At the ML-r²SCAN+rVV10 with HSE06 band edges level, the Hf5Te4(100) (I4/m)/KBrO3(11-20) (R3m) contact, lattice match 2 (remark: this method failed a lab check) shows an electron barrier of 1.5 eV.
According to ML-r2SCAN meta-GGA, La3Au4Zn2 [C2/m] has a shear modulus of 18 GPa.
According to ML-r²SCAN+rVV10 with HSE06 band edges, a SrTiO3(100) (Pm-3m)/BiInO3(010) (Pna21) stack has a valence offset (film less substrate) of -0.3 eV.
According to ML-r²SCAN+rVV10, the (1 0 3) surface of tetragonal KLa3TeSe2 [P4/nmm] has a work function of 2.6 eV.